Surrogate-model predictions for materials that may not exist.

ML-r2SCAN+rVV10 predicts that TaN(10-10) [P-6m2] with a ScSe(100) [Fm-3m] overlayer (remark: this method failed a lab check) has a W_sep of 1.73 J/m2.
ML-r2SCAN+rVV10 predicts that Ca3Cu2Ge2P4 [P-3m1] has an ω_p of 0.98 eV.
ML-HSE06 hybrid DFT predicts that GdLuGaScO6 [P-1] has a static relative permittivity of 22.3.
ML-r2SCAN meta-GGA predicts that the (110) facet of BeK2SnTe4 [I-42m] has a surface energy σ of 0.24 J/m2.